Surrogate-model predictions

Within ML-estimated r2SCAN+rVV10, I222 Ag2BaSnS4(001) on P3_221 CaIr2P2(10-10) is found to have a work of separation (WoS) of 1.2 J/m².

Within ML-estimated r2SCAN+rVV10, P4/nmm HfSiS(001) on Pnma GeS(100) (remark: this method failed a lab check: work of separation) is found to have a work of separation (WoS) of 0.3 J/m².

Within ML-estimated r2SCAN+rVV10, Fm-3m Ca(110) on Cm ScAl3N4(010) [wurtzite (11-20)] (remark: this method failed a lab check: work of separation) is found to have a work of separation (WoS) of 1.5 J/m².

Within ML-estimated r2SCAN+rVV10, P6/mmm ThIr5(11-21) on Fm-3m Pd(110) is found to have a work of separation (WoS) of 4.2 J/m².

Within ML-estimated r2SCAN+rVV10, P-6m2 WC(10-10) on Pm-3m ErMg(110) is found to have a work of separation (WoS) of 3.8 J/m².

Within ML-estimated r2SCAN+rVV10, F-43m BeS(100) on Pmc21 AlInN2(010) [wurtzite (10-10)] is found to have a work of separation (WoS) of 2.1 J/m².

Within ML-estimated r2SCAN+rVV10, P6_3/mmc Be(0001) on P6_3/mmc Er(10-10) is found to have a work of separation (WoS) of 3 J/m².

Fd-3m Bi2Sn2O7(110) on F-43m GaP(110) was studied in ML-estimated r2SCAN+rVV10, where its work of separation (WoS) equals 0.9 J/m².

Within ML-estimated r2SCAN+rVV10, Pnma NiSi(011) on Ibam Ba2ZnAs2(110) (remark: this method failed a lab check: work of separation) is found to have a work of separation (WoS) of 1.4 J/m².

Within ML-estimated r2SCAN+rVV10, Pm-3m TlCl(100) on P6_3mc GaN(10-10) is found to have a work of separation (WoS) of 0.5 J/m².

Pb(001) in contact with rutile-structured ZnF2(100) was studied in ML-estimated r2SCAN+rVV10 (remark: this method has passed no lab check, and failed one on pairs that react), where its interfacial cleavage energy equals 0.4 J/m².

Within ML-estimated r2SCAN+rVV10, Im-3m Fe(110) on F-43m GaP(100) (remark: this method failed a lab check: work of separation) is found to have a work of separation (WoS) of 2.9 J/m².